Neural-network predictions for real and hypothetical materials (not simulated directly).

Cu3MoO6 [Pa-3] was studied in ML-r2SCAN+U, where its predicted band gap Eg equals 1.73 eV.
K2Co(SeO4)2·2H2O [P-1] was studied in ML-r²SCAN, where its predicted band gap Eg equals 2.13 eV.
the junction between β-(In0.125Ga0.875)2O3 and β-AlIn0.25Ga0.75O3, strained to β-Ga2O3 (−201) was studied in an ML model of a dielectric-dependent hybrid + SOC (remark: this method failed a lab check), where its conduction-band edge of β-AlIn0.25Ga0.75O3 above that of β-In0.25Ga1.75O3 equals 0.66 eV.
Within ML-r²SCAN, CuGeTeSe2 [P4/mmm] is found to have a plasma energy of 4.55 eV.